All results below come from a machine-learned surrogate that estimates what the named method would give; none is a calculation or measurement. Some random noise has been added.

For F on Se's site next to interstitial H in zinc-blende ZnSe (F-43m), the association energy (neutral pair from neutral constituents, isolated defects minus complex) at the ML-estimated hybrid DFT (HSE06) level of theory is 2.3 eV.
The ML-estimated hybrid DFT (HSE06) prediction for the binding energy (positive if they attract) (between neutral defects) of Br on Sb's site next to interstitial S in zinc-blende GaSb (F-43m) is 1.84 eV.
Q: What is the ML-estimated DFT (r2SCAN) interfacial work of separation (both surfaces relaxed, impurity retained by the one that binds it more strongly) for the Be(0001)-on-B-terminated NbB2(0001) (aluminium diboride type) interface carrying 6.9e14 boron atoms per square centimetre (remark: not checked against measurements)? A: about 1.50 J/m².
The table lists the ML-estimated r²SCAN+rVV10 relaxed separation work (lower of the values for leaving the impurity on the film or on the substrate) for the Au(111)/KCl(001) (rock salt type) interface after the addition of a sheet density of 1.1e15 carbon atoms per cm² (remark: this method failed a lab check: a work of adhesion's change between two substrates) as about 0.3 J/m².
